Values estimated by a neural network for possibly hypothetical materials:

Calculations on a ZrS$_3$(001) [P2$_1$/m]/Ca$_2$V$_2$O$_7$(100) [P$\bar{1}$] stack with ML-r²SCAN+rVV10 with HSE06 band edges yield a valence offset (film less substrate) of 1.42 eV. With ML-r²SCAN+rVV10 with HSE06 band edges, we obtain for Fm-3m CaF2(110) on R3m CaZrO3(11-20) a valence offset (film less substrate) of -3.07 eV. Calculations on a ZrSiO$_4$(100) [I4$_1$/amd]/LaBO$_3$(101) [Pnma] stack with ML-r²SCAN+rVV10 with HSE06 band edges yield a valence offset (film less substrate) of -0.60 eV. Calculations on a ZnSiO$_3$(100) [C2/c]/ZnO(10$\bar{1}$0) [P6$_3$mc] stack with ML-r²SCAN+rVV10 with HSE06 band edges yield a valence offset (film less substrate) of -1.09 eV. With ML-r²SCAN+rVV10 with HSE06 band edges, we obtain for a MgB$_4$(101) [Pnma]/K$_2$Se(110) [Fm$\bar{3}$m] stack, lattice match 2 a valence offset (film less substrate) of 2.62 eV. With ML-r²SCAN+rVV10 with HSE06 band edges, we obtain for a CdSe(11$\bar{2}$0) [P6$_3$mc]/InBr(010) [Cmcm] stack a valence offset (film less substrate) of -1.01 eV. Calculations on a Cu$_2$ZnSiTe$_4$(110) [I$\bar{4}$2m]/AgInS$_2$(110) [I$\bar{4}$2d] stack with ML-r²SCAN+rVV10 with HSE06 band edges yield a valence offset (film less substrate) of 0.92 eV. Calculations on an InSe(0001) [P6$_3$/mmc]/Al$_5$C$_3$N(0001) [P6$_3$/mmc] stack with ML-r²SCAN+rVV10 with HSE06 band edges yield a valence offset (film less substrate) of -0.71 eV.